Estimated by a model fitted to DFT

The nearest-neighbour pair of Ga at a site normally held by C and Sc occupying one Si site in 4H-SiC (space group P63mc) was studied in ML-predicted HSE06, where its binding energy (positive if they attract) (between neutral defects) equals 1.26 eV.